A fitted model's guesses for known or invented materials.

ML-r2SCAN+rVV10 run on amorphous As34In28Sn24Zn14 oxide (remark: a learned potential made the glass) finished: Young modulus = 91 GPa